Approximate values from a learned model for possibly hypothetical materials (not calculations):

ML-r²SCAN+U and HSE06 gives Rb3TlSe3SO4F12 [C2/c] a static dielectric constant ε0 of 6.7.

ML-r²SCAN and r²SCAN+rVV10 predicts that AgP10 [P-1] has a static dielectric constant ε0 of 10.3.

ML-r²SCAN predicts that Li2Rh2SbTlZr2 [#115] has a static dielectric constant ε0 of 30.5.

ML-r²SCAN predicts that InLiMgO6Te [#146] has a static dielectric constant ε0 of 11.2.

ML-r²SCAN gives LaO3Y [#218] a static dielectric constant ε0 of 30.5.

ML-r²SCAN predicts that Na2LiIrO4 [P2/m] has a static dielectric constant ε0 of 13.0.

ML-r²SCAN and r²SCAN+rVV10 predicts that dilanthanum trisulfide [#8] has a static dielectric constant ε0 of 20.5.

ML-r²SCAN gives Cu5O4Rb3 [#14] a static dielectric constant ε0 of 7.2.

ML-r²SCAN and r²SCAN+rVV10 gives Ag2S2ScTbTe2 [#1] a static dielectric constant ε0 of 18.5.

ML-r²SCAN gives chalcopyrite lithium gallium diselenide a static dielectric constant ε0 of 8.1.

ML-r²SCAN predicts that CuAlSi2O6 [C2/c] has a static dielectric constant ε0 of 6.30.

ML-r²SCANh gives calcium tellurate [#60] a static dielectric constant ε0 of 8.7.